Formula; Method; Remark; Work per unit area to separate the interface into two free surfaces [J m⁻²]
Cmcm Gd3NbO7(010) on P4/mmm Ca3BN3(110); ML-r²SCAN+rVV10; this method failed a lab check; 1.20
C2/m Ga2O3(100) on Fm-3m Cu(100); ML-r²SCAN+rVV10; this method failed a lab check; 1.14
Pm-3m TiIr3(110) on P6_3/mmc MoS2(0001); ML-r²SCAN+rVV10; this method failed a lab check; 1.72
R3m GeTe(11-20) on Fm-3m Ir(100); ML-r²SCAN+rVV10; this method failed a lab check; 3.36
Pm-3m KNiF3(100) on P-3m1 Mg3Sb2(10-11); ML-r²SCAN+rVV10; this method failed a lab check; 1.30
Fm-3m Rh(111) on Fm-3m MgSe(100); ML-r²SCAN+rVV10; this method failed a lab check; 1.53
Pm-3m ScPt3(100) on Pbam PbZrO3(001); ML-r²SCAN+rVV10; this method failed a lab check; 2.22
P-3m1 Cs2PtC2(10-10) on P-3m1 ZrTe2(0001); ML-r²SCAN+rVV10; this method failed a lab check; 0.44
Pm-3m TaIr3(100) on F-43m AlAs(100); ML-r²SCAN+rVV10; this method failed a lab check; 3.86
Cmcm TlI(010) on P4/nmm Ba2OTe(001); ML-r²SCAN+rVV10; this method failed a lab check; 0.37
F-43m InP(110) on I-42d CuBS2(101); ML-r²SCAN+rVV10; this method failed a lab check; 0.91
P63mc AlN(10-10) on Pnnm CrB4(001); ML-r²SCAN+rVV10; this method failed a lab check; 2.76
Pm-3m YPd3(111) on P4/nmm ThOSe(001); ML-r²SCAN+rVV10; this method failed a lab check; 1.52
Pm-3m ScPt3(100) on F-43m GaP(100), fit 3; ML-r²SCAN+rVV10; this method failed a lab check; 3.41
P6_3/mmc Ti(10-10) on P6_222 TaGe2(10-10), coincidence cell 4; ML-r²SCAN+rVV10; this method failed a lab check; 4.42
Cmcm TiSi2(010) on P4_2/mnm TiO2(110); ML-r²SCAN+rVV10; this method failed a lab check; 1.79
I4_1/amd Sn(100) on F-43m TiPtGe(110); ML-r²SCAN+rVV10; this method failed a lab check; 2.10
P63mc PbI2(0001) [4H polytype] on Fm-3m Na2Te(111); ML-r²SCAN+rVV10; this method failed a lab check; 0.18
Pa-3 PtP2(110) on C2/c Ta2O5(100); ML-r²SCAN+rVV10; this method failed a lab check; 0.76
P6_3/mmc NbSe2(0001) on P4mm BaTiO3(210); ML-r²SCAN+rVV10; this method failed a lab check; 0.52
F-43m GaSb(110) on P-42_1m BaS3(001); ML-r²SCAN+rVV10; this method failed a lab check; 0.60
P6_3mc CdSe(11-20) on Fd-3m MgAl2O4(110); ML-r²SCAN+rVV10; this method failed a lab check; 0.75
Im-3m Nb(110) on Pm-3m RbAu(110); ML-r²SCAN+rVV10; this method failed a lab check; 1.61
Fddd Sc2Te3(001) on Fm-3m RbCl(110); ML-r²SCAN+rVV10; this method failed a lab check; 0.47